# Predictions of a model fitted to DFT (not first-principles results)

According to ML-DFT-r2SCAN, a dilute Si solute in Rh in Fm-3m has a heat of solution from its element of -1.57 eV. According to ML-DFT-r2SCAN, a dilute Cr solute in Hf in P6/mmm has a heat of solution from its element of 0.85 eV. According to ML-DFT-r2SCAN, a dilute Rh solute in Fe in Fm$\bar{3}$m has a heat of solution from its element of -0.10 eV. At the ML-DFT-r2SCAN level, a dilute Rh solute in Ir in Fm$\bar{3}$m shows a heat of solution from its element of -0.09 eV.